{"compound": "Be3AlBi2B6", "space_group": "Fm-3m", "method": "ML-DFT-r2SCAN", "heat of formation [eV atom⁻¹]": 0.20}
{"compound": "hafnium aluminum oxynitride glass (Al/(Hf+Al) = 0.4, N/(N+O) = 0.2)", "method": "ML-DFT-r2SCAN", "remark": "a learned potential made the glass", "total dielectric constant (electronic + ionic)": 16.7}
{"compound": "Hf2S", "space_group": "Pnnm", "system": "(100) surface", "method": "ML-DFT-PBEsol", "surface energy per unit area [J m-2]": 1.43}
{"compound": "LaCrTeO6", "space_group": "P-31c", "method": "ML-r2SCAN+U", "remark": "without LO-TO splitting", "highest-frequency Γ mode without LO–TO splitting [1/cm]": 732}
{"compound": "ordered TiGe0.25Si1.75", "space_group": "I2_12_12_1", "system": "(013) surface", "method": "ML-RPBE", "Ead of H using RPBE [eV]": -0.21}
{"compound": "Fm-3m TmN(100) on Pm-3m CsI(110)", "method": "ML-r2SCAN+rVV10 with HSE06 band edges", "remark": "4f levels left out", "valence band step from CsI to TmN [eV]": 2.33}
{"compound": "La2(HPO3)3", "space_group": "Pnma", "system": "(100) surface", "method": "ML-DFT-r2SCAN", "IP [eV]": 6.99}
{"compound": "TiN(001) on top of X1 oxyorthosilicate-type La2SiO5(100)", "method": "ML-r2SCAN+rVV10 with HSE06 band edges", "Schottky barrier height for electrons [eV]": 1.78}